Machine-learning estimates, not calculations

crystal  space group  case  theory  result
Y3Al5O12  Ia-3d  Cl migration by the vacancy mechanism, garnet, on O's site, paired with a vacancy of O, charge +1  ML-predicted r2SCAN meta-GGA  migration barrier 3.36 eV
β-Si3N4  -  vacancy–lithium defect pair (V_Si–Li_Si)  ML-predicted HSE06 hybrid DFT  binding energy (positive if they attract) (between neutral defects) 2.22 eV